Properties predicted by machine learning.

ML-r2SCAN predicts that Sr4O3F2 [R-3m, no. 166] has a mean electron effective mass of 0.5 electron masses.